Estimated by a model fitted to DFT

A complex of Ge incorporated on the W sublattice and Mg incorporated on the W sublattice (GeW–MgW) in 2H-WSe2 (space group P63/mmc) was studied in surrogate HSE06 hybrid DFT, where its Eb (energy released on pairing) for (Ge_W–Mg_W) (q = -1) formed from Ge_W (q = 0) + Mg_W (q = -1) equals 0.41 eV.
Within estimated HSE06 hybrid DFT, a complex of As incorporated on the O sublattice and a Hf vacancy (AsO–VHf) in o-HfO2 (space group Pca21) is found to have an Eb (energy released on pairing) for n-type limit, EF = Ec of 0.3 eV.
Diffusion of C-site Te via C vacancies in C (space group Fd-3m) (diamond-cubic, q=-2) was studied in estimated r2SCAN meta-GGA, where its migration barrier equals 9.88 eV.
A complex of F at an interstitial site and Fe at an interstitial site (F_i–Fe_i) in diamond cubic Si was studied in ML-HSE06 hybrid DFT, where its Eb (energy released on pairing) for (F_i–Fe_i) (q = +2) formed from F_i (q = +1) + Fe_i (q = +1) equals -0.18 eV.